At the ML-r2SCAN level, Fe6Co2Al in P-3m1 shows a plasma frequency of 5.53 eV.
At the ML-r2SCAN level, Cr5N3Mo in P6_3/mcm, hexagonal shows a plasma frequency of 2.13 eV.
According to ML-r2SCAN, Fe3Co2Ir2Ru3Rh6 in P-3m1 has a plasma frequency of 3.86 eV.
At the ML-r2SCAN level, MgFe intermetallic in P-3m1, trigonal shows a plasma frequency of 4.78 eV.